Machine-learning estimates, not calculations

compound, space group, case, theory, result
tetragonal strontium titanate, -, lutetium-manganese pair (Lu_Ti–Mn_i), ML-predicted hybrid DFT (HSE06), binding energy of the complex for Lu_Ti′ + Mn_i^{×} -> (Lu_Ti-Mn_i)′ (positive means attraction) 0.01 eV
ZB gallium arsenide, -, beryllium-sodium pair (BeGa–NaGa), ML-predicted hybrid DFT (HSE06), binding energy of the complex for E_F at midgap (positive means attraction) -0.41 eV
anatase (titanium dioxide), -, lanthanum-oxygen pair (La_Ti–O_i), ML-hybrid DFT (HSE06), binding energy of the complex for La_Ti′ + O_i^{•} -> (La_Ti-O_i)^{×} (positive means attraction) 0.52 eV
beta-gallium oxide, -, tin-gallium pair (Sn_Ga–Ga_i), ML-estimated hybrid DFT (HSE06), binding energy of the complex for Sn_Ga^{•} + Ga_i^{•} + 2 e⁻ -> (Sn_Ga-Ga_i)^{×} (positive means attraction) -0.23 eV
rhombohedral lanthanum aluminate, -, vacancy-lithium pair (V_O–Li_i), surrogate hybrid DFT (HSE06), binding energy of the complex for V_O^{×} + Li_i^{•} -> (V_O-Li_i)^{•} (positive means attraction) 0.77 eV
alpha-alumina, R-3c, lithium-magnesium pair (LiAl–MgAl), ML-estimated hybrid DFT (HSE06), binding energy of the complex for Li_Al^{•} + Mg_Al′ -> (Li_Al-Mg_Al)^{×} (positive means attraction) 0.76 eV
cubic boron nitride, -, magnesium-copper pair (Mg_B–Cu_i), estimated hybrid DFT (HSE06), binding energy of the complex for neutral defects (positive means attraction) 5.73 eV
bixbyite indium oxide, Ia-3, zinc-chlorine pair (Zn_In–Cl_i), surrogate hybrid DFT (HSE06), binding energy of the complex for neutral defects (positive means attraction) 2.73 eV
zincite (zinc oxide), -, copper atom occupying a zinc lattice site adjacent to an interstitial vanadium atom, ML-hybrid DFT (HSE06), binding energy of the complex for Cu_Zn^{×} + vanadium_i^{•••} -> (Cu_Zn-vanadium_i)^{•••} (positive means attraction) 0.46 eV
cubic diamond (carbon), -, tin-sodium pair (Sn_C–Na_i), surrogate hybrid DFT (HSE06), binding energy of the complex for Sn_C^{×} + Na_i^{•} + 2 e⁻ -> (Sn_C-Na_i)′ (positive means attraction) 0.46 eV
zinc-blende indium phosphide, F-43m, hafnium-lanthanum pair (HfIn–LaIn), ML-estimated hybrid DFT (HSE06), binding energy of the complex for Hf_In^{•} + La_In^{×} -> (Hf_In-La_In)^{•} (positive means attraction) 0.04 eV
diamond cubic silicon, Fd-3m, platinum-copper pair (Pt_Si–Cu_i), surrogate hybrid DFT (HSE06), binding energy of the complex for Pt_Si′ + Cu_i^{•} -> (Pt_Si-Cu_i)^{×} (positive means attraction) 0.85 eV